| crystal | symmetry | theory | remark | result |
|---|---|---|---|---|
| Br6K2PbSr | R3, #146 | ML-r2SCAN+rVV10 shifted to the HSE06 gap | - | refractive index at long wavelengths 1.80 |
| BiCa4Se2Sn | P2/m, #10 | ML-r2SCAN+rVV10 | - | hydrostatic bulk modulus 43 GPa |
| Cl8K2NaPuZn | Pbca, #61 | ML-r2SCAN+rVV10 shifted to the HSE06 gap | - | efficiency of an ideal solar cell 0.5 μm thick by direct absorption 0.0 % |
| Ba2Cl7Gd | P21/c, #14 | ML-r2SCAN+rVV10 | - | estimated gap slope with log volume -1.27 eV |
| Cd2Cs3F9Sr | P4bm, #100 | ML-DFT (r2SCAN) | - | distance to the next valence band 0.002 eV |
| CuS2 | R-3m | ML-DFT (r2SCAN) | - | interband ε2 (2 eV) 4.44 |
| Hf2Ta2Nb2C5 | C2/c | ML-DFT (r2SCAN) | - | density 11.6 g/cm³ |
| Be2CuF2H4NO3 | R3, #146 | ML-r2SCAN+rVV10 shifted to the HSE06 gap | - | estimated onset above band gap 0.138 eV |
| Ca2CrHf | P4/mmm, #123 | ML-DFT (r2SCAN) | - | cohesive energy with spin-orbit coupling 3.27 eV/atom |
| HfTi3YZr3 | C2, #5 | ML-DFT (r2SCAN) | - | universal anisotropy index 0.210 |
| CoNiPd | I4mm, #107 | ML-DFT (r2SCAN) | - | width of hyperbolic range 0.000 eV |
| AgCl6KMn | P-31c, #163 | ML-r2SCAN+rVV10 | - | distance to the next conduction band of its spin 0.01 eV |
| AgSrTe3Y | P21/m, #11 | ML-r2SCAN+rVV10 | - | estimated least direct gap 0.93 eV |
| ordered Sr0.5Ca0.5Al2 | Imm2, #44 | ML-DFT (r2SCAN) | - | reflectance (550 nm) 61.3 % |
| In3Rh2SiTi2 | Amm2, #38 | ML-DFT (r2SCAN) | - | interband ε2 (1 eV) 43.9 |
| BaPtMg2Ga | Ama2 | ML-DFT (r2SCAN) | - | reflectance (633 nm) 58.7 % |
| TaHf12Bi3 | Pmmm | ML-DFT (r2SCAN) | - | permittivity at 633 nm (ε1) -0.7 |
| AgMgAlS3 | Cmmm | ML-hybrid DFT (HSE06) | - | estimated least direct gap with spin-orbit coupling 2.50 eV |
| GeRh2Sn4 | R-3m, #166 | ML-DFT (r2SCAN) | - | interband ε2 (0.75 eV) 41.0 |
| amorphous Si92N8 at 2.456 g/cm³ | - | ML-r2SCAN+rVV10 | a learned potential made the glass; the potential biases the coordination | mean coordination 3.9 |
| PbFCl-type barium hydride bromide | - | ML-r2SCAN + spin-orbit coupling | - | valence spin splitting coefficient α 0.0000 eV Å |
| Th2Ta3Cu4Ge2B4 | I-4 | ML-DFT (r2SCAN) | - | vibrational free energy (600 K) -109 meV/atom |
| AgAsMg14 | I4/mmm, #139 | ML-DFT (r2SCAN) | - | cohesive energy 1.91 eV/atom |
| amorphous Ti68B18Ta14 | - | ML-DFT (r2SCAN) | a learned potential made the glass | mean bond length 2.769 Å |